Surrogate-model predictions

Q: What does estimated HSE06 give for the Al_Hf-Be_Hf complex in HfZrO4 (Pc) (an ordered alloy) (remark: shallow levels aren't counted)?
A: The 0/-1 level below the conduction band minimum is 4.32 eV.

Task: estimate the ML-HSE06 result for a Mn atom at an interstitial site beside Si substituting for Al in wurtzite AlN (remark: shallow levels aren't counted).
Answer: thermodynamic charge transition level (+1/0) from the valence band 4.81 eV

Q: What does surrogate HSE06 give for the nearest-neighbour configuration of interstitial H and a single Ga interstitial in wurtzite GaN (P63mc)?
A: The binding energy associated with Ga_i(+3) + H_i(+1) → Ga_i–H_i(+4) is -0.98 eV.

Q: What does estimated HSE06 give for Y on Al's site next to interstitial Ni in α-Al2O3 (remark: shallow levels aren't counted)?
A: The +2/+1 level relative to the VBM is 2.89 eV.